Surrogate-model predictions

crystal & theory & remark & work per unit area to separate the interface into two free surfaces [J m-2] \\
\hline
C2/m TaAs2(10-1) on top of Pnma TiB(210) & ML-estimated r2SCAN+rVV10 & - & 2.3 \\
Pm-3m FeRh(100) on top of P21/c SrBiO3(011) & ML-estimated r2SCAN+rVV10 & this method failed a lab check: work of separation & 3.5 \\